Output of a DFT surrogate for real and hypothetical materials (not calculations).

amorphous In46Sn23Al19Si12 oxide / ML-r2SCAN meta-GGA (remark: a learned potential made the glass) / static dielectric constant ε0 12.8
a-Y0.4Ga0.35Ge0.25O1.625 / ML-r2SCAN meta-GGA (remark: a learned potential made the glass) / static dielectric constant ε0 13.4
a-Si0.63La0.28Sr0.09O1.77 / ML-r2SCAN meta-GGA (remark: a learned potential made the glass) / static dielectric constant ε0 10.0
a-SiAlOxNy (Si:Al = 96:4, O:N = 82:18) / ML-r2SCAN meta-GGA (remark: a learned potential made the glass) / static dielectric constant ε0 4.65
amorphous Sr68Pt32 oxide / ML-r2SCAN meta-GGA (remark: a learned potential made the glass) / static dielectric constant ε0 12.9
a-In0.62B0.2Ge0.18O1.59 / ML-r2SCAN meta-GGA (remark: a learned potential made the glass) / static dielectric constant ε0 12.6
a-SiBaCaOxNy (Si:Ba:Ca = 60:28:12, O:N = 86:14) / ML-r2SCAN meta-GGA (remark: a learned potential made the glass) / static dielectric constant ε0 9.6
amorphous Zn55Zr26In19 oxide / ML-r2SCAN meta-GGA (remark: a learned potential made the glass) / static dielectric constant ε0 17.1
a-Ta0.52Mg0.32Si0.16O1.94 / ML-r2SCAN meta-GGA (remark: a learned potential made the glass) / static dielectric constant ε0 13.2
amorphous Zr38Ti34La28 oxide / ML-r2SCAN meta-GGA (remark: a learned potential made the glass) / static dielectric constant ε0 24.8
a-Sn0.69Hf0.18In0.07W0.06O2.025 / ML-r2SCAN meta-GGA (remark: a learned potential made the glass) / static dielectric constant ε0 15.4
a-As0.44Te0.15Se0.15S0.26 / ML-r2SCAN meta-GGA (remark: a learned potential made the glass) / static dielectric constant ε0 13.0
a-Zr0.71Ba0.29O1.71 / ML-r2SCAN meta-GGA (remark: a learned potential made the glass) / static dielectric constant ε0 19.4
a-Ti0.54Si0.25Hf0.12La0.09O1.955 / ML-r2SCAN meta-GGA (remark: a learned potential made the glass) / static dielectric constant ε0 17.7
a-Te0.73Nb0.14Al0.13O2.005 / ML-r2SCAN meta-GGA (remark: a learned potential made the glass) / static dielectric constant ε0 20.2
a-La0.43Bi0.29Zr0.28O1.64 / ML-r2SCAN meta-GGA (remark: a learned potential made the glass) / static dielectric constant ε0 24.3
amorphous Al66Mg22Si12 oxide / ML-r2SCAN meta-GGA (remark: a learned potential made the glass) / static dielectric constant ε0 8.1
a-Hf0.68Ga0.23Si0.09O1.885 / ML-r2SCAN meta-GGA (remark: a learned potential made the glass) / static dielectric constant ε0 15.6
a-Al0.73Mg0.27O1.365 / ML-r2SCAN meta-GGA (remark: a learned potential made the glass) / static dielectric constant ε0 8.7
amorphous Ge22Sb10Se68 / ML-r2SCAN meta-GGA (remark: a learned potential made the glass) / static dielectric constant ε0 10.5
amorphous Hf51Sc25La24 oxynitride with 20% N / ML-r2SCAN meta-GGA (remark: a learned potential made the glass) / static dielectric constant ε0 22.8
amorphous Te37Ti33Hf30 oxide / ML-r2SCAN meta-GGA (remark: a learned potential made the glass) / static dielectric constant ε0 20.0
amorphous B70Sr15Si15 oxide / ML-r2SCAN meta-GGA (remark: a learned potential made the glass) / static dielectric constant ε0 5.46
a-AlBOxNy (Al:B = 64:36, O:N = 25:75) / ML-r2SCAN meta-GGA (remark: a learned potential made the glass) / static dielectric constant ε0 8.8
amorphous C56Hf24Pb11Zr9 oxide / ML-r2SCAN meta-GGA (remark: a learned potential made the glass) / static dielectric constant ε0 10.5
a-SiMgBOxNy (Si:Mg:B = 74:17:9, O:N = 50:50) / ML-r2SCAN meta-GGA (remark: a learned potential made the glass) / static dielectric constant ε0 7.15
a-Al0.49Ti0.37Nb0.14O1.825 / ML-r2SCAN meta-GGA (remark: a learned potential made the glass) / static dielectric constant ε0 17.1
amorphous Si81La14Sr5 oxide / ML-r2SCAN meta-GGA (remark: a learned potential made the glass) / static dielectric constant ε0 6.58
a-Ge-H (19 at.% H, balance Ge, density 2.096 g/cm³) / ML-r2SCAN meta-GGA (remark: a learned potential made the glass) / static dielectric constant ε0 19.1
a-In0.16Sb0.07Se0.77 / ML-r2SCAN meta-GGA (remark: a learned potential made the glass) / static dielectric constant ε0 17.2
a-Si0.58Ba0.42O1.58 / ML-r2SCAN meta-GGA (remark: a learned potential made the glass) / static dielectric constant ε0 9.5
amorphous Ga13Si25Se62 / ML-r2SCAN meta-GGA (remark: a learned potential made the glass) / static dielectric constant ε0 7.8